Surrogate-model predictions for materials that may not exist:

We ran ML-r2SCAN+rVV10 on a Ni (001)/Mo2C (111) (ζ-Fe2N type) stack (remark: this method failed a lab check) and found that its interfacial work of separation is 4.08 J/m2.

When Pnma LaCrO3(100) on Pm-3m CoAl(110) is calculated with ML-r2SCAN+rVV10 (remark: this method failed a lab check), the interfacial work of separation is 2.15 J/m2.

When MnPaS3 (C2/m) is calculated with ML-r²SCAN, the estimated energy gap is 0.00 eV.

We ran ML-r2SCAN+rVV10 with HSE06 band edges on a Si_B center in BSe3Tl3 (P21/m) (in the growth environment that most promotes this defect) (remark: further charges may be stable) and found that its ΔHf (EF = E_VBM + Eg/2) is 1.29 eV.

When a Li_Ca center in CaF3K (Pnma) is calculated with ML-r2SCAN with HSE06 band edges (remark: further charges may be stable), the transition level ε(0/−) measured from the VBM is 2.81 eV.

When the (110) surface of CuWO4 (Pnma) (from the bulk band edges) is calculated with ML-r²SCAN, the ionization potential is 7.52 eV.

When melt-quenched amorphous Se-Sb-Te (42 at.% Sb and 10 at.% Te, balance Se) is calculated with ML-r²SCAN (remark: a learned potential made the glass), the static dielectric constant is 33.2.

We ran ML-r2SCAN+rVV10 on CsNaNp2Rb2S6 (Cmmm) and found that its bulk elastic modulus is 37.2 GPa.

We ran ML-r2SCAN+rVV10 on Ge2SSe7Sr6 (Pmn21) and found that its mh is 0.92 m0.

We ran ML-RPBE on FeW6 (21-31) (R-3) and found that its RPBE adsorption energy of Cl is -1.72 eV.

When Mn2NbO6Y (R3) is calculated with ML-r²SCAN, the optical permittivity ε_opt is 4.93.

When Sr2Ge13O2 (P321) is calculated with ML-r2SCAN+rVV10, the estimated energy gap is 0.40 eV.